Machine-learning estimates (not first-principles results)

Task: estimate the ML-r²SCAN+rVV10 result for zinc gallium tantalum oxide glass (Ga/(Zn+Ga+Ta) = 0.11, Ta/(Zn+Ga+Ta) = 0.07) (remark: a learned potential made the glass).
Answer: formation energy E_f -1.78 eV/atom

Q: What does ML-r²SCAN+rVV10 give for Sb–Se–S glass (20 at.% Sb, 67 at.% Se and 13 at.% S) (remark: a learned potential made the glass)?
A: The formation energy E_f is -0.02 eV/atom.

Q: What does ML-r²SCAN+rVV10 give for boron silicon aluminum oxide glass (Si/(B+Si+Al) = 0.14, Al/(B+Si+Al) = 0.11) (remark: a learned potential made the glass)?
A: The formation energy E_f is -2.66 eV/atom.

Task: estimate the ML-r²SCAN+rVV10 result for amorphous Ca50Nb25Si19La6 oxide (remark: a learned potential made the glass).
Answer: formation energy E_f -3.21 eV/atom

Q: What does ML-r²SCAN+rVV10 give for LaBON glass (35.9 at.% La, 12.6 at.% B, 8.7 at.% O and 42.7 at.% N) (remark: a learned potential made the glass)?
A: The formation energy E_f is -1.94 eV/atom.

Q: What does ML-r²SCAN+rVV10 give for silicon yttrium oxide glass (Y/(Si+Y) = 0.5) (remark: a learned potential made the glass)?
A: The formation energy E_f is -3.44 eV/atom.

Task: estimate the ML-r²SCAN+rVV10 result for Ag–Se glass (13 at.% Ag and 87 at.% Se) (remark: a learned potential made the glass).
Answer: formation energy E_f 0.09 eV/atom

Task: estimate the ML-r²SCAN+rVV10 result for Si0.722C0.278:H glass (10 at.% H, mass density 2.323 g cm⁻³) (remark: a learned potential made the glass).
Answer: formation energy E_f 0.22 eV/atom

Task: estimate the ML-r²SCAN+rVV10 result for boron germanium oxide glass (Ge/(B+Ge) = 0.24) (remark: a learned potential made the glass).
Answer: formation energy E_f -2.31 eV/atom

Q: What does ML-r²SCAN+rVV10 give for Se–S glass (74 at.% Se and 26 at.% S) (remark: a learned potential made the glass)?
A: The formation energy E_f is 0.10 eV/atom.

Q: What does ML-r²SCAN+rVV10 give for GaZrON glass (39.1 at.% Ga, 4.8 at.% Zr, 31.4 at.% O and 24.7 at.% N) (remark: a learned potential made the glass)?
A: The formation energy E_f is -1.50 eV/atom.

Q: What does ML-r²SCAN+rVV10 give for Sb–Se–S glass (47 at.% Sb, 31 at.% Se and 22 at.% S) (remark: a learned potential made the glass)?
A: The formation energy E_f is -0.15 eV/atom.

Task: estimate the ML-r²SCAN+rVV10 result for lanthanum hafnium zirconium titanium oxide glass (Hf/(La+Hf+Zr+Ti) = 0.29, Zr/(La+Hf+Zr+Ti) = 0.16, Ti/(La+Hf+Zr+Ti) = 0.07) (remark: a learned potential made the glass).
Answer: formation energy E_f -3.73 eV/atom

Task: estimate the ML-r2SCAN meta-GGA result for glassy Fe–Ta–Co (65 at.% Fe, 21 at.% Ta and 14 at.% Co) (remark: a learned potential made the glass).
Answer: formation energy E_f 0.10 eV/atom

Q: What does ML-r²SCAN+rVV10 give for SiAlBaON glass (33.6 at.% Si, 4.1 at.% Al, 3.3 at.% Ba, 24.2 at.% O and 34.9 at.% N) (remark: a learned potential made the glass)?
A: The formation energy E_f is -1.84 eV/atom.

Q: What does ML-r²SCAN+rVV10 give for W–Sb–Te–Se glass (34 at.% W, 11 at.% Sb, 26 at.% Te and 29 at.% Se) (remark: a learned potential made the glass)?
A: The formation energy E_f is -0.13 eV/atom.

Q: What does ML-r²SCAN+rVV10 give for In–Sb–Se glass (8 at.% In, 33 at.% Sb and 59 at.% Se) (remark: a learned potential made the glass)?
A: The formation energy E_f is -0.26 eV/atom.

Q: What does ML-r²SCAN+rVV10 give for amorphous Fe55Al45 oxide (remark: a learned potential made the glass)?
A: The formation energy E_f is -2.63 eV/atom.

Task: estimate the ML-r²SCAN+rVV10 result for amorphous H27Si28C23N22 at 2.368 g/cm³ (remark: a learned potential made the glass).
Answer: formation energy E_f -0.35 eV/atom

Task: estimate the ML-r²SCAN+rVV10 result for amorphous As12Si5Se83 (remark: a learned potential made the glass).
Answer: formation energy E_f -0.02 eV/atom

Task: estimate the ML-r²SCAN+rVV10 result for B–C–N glass (37 at.% B, 53 at.% C and 10 at.% N, mass density 2.968 g cm⁻³) (remark: a learned potential made the glass).
Answer: formation energy E_f 0.28 eV/atom

Task: estimate the ML-r²SCAN+rVV10 result for BaSrON glass (36.8 at.% Ba, 17.3 at.% Sr, 29.4 at.% O and 16.5 at.% N) (remark: a learned potential made the glass).
Answer: formation energy E_f -1.86 eV/atom

Q: What does ML-r²SCAN+rVV10 give for amorphous Hf73Ta21Si6 oxide (remark: a learned potential made the glass)?
A: The formation energy E_f is -3.53 eV/atom.

Task: estimate the ML-r²SCAN+rVV10 result for amorphous Hf77Zr17Si6 oxynitride with 44% N (remark: a learned potential made the glass).
Answer: formation energy E_f -2.76 eV/atom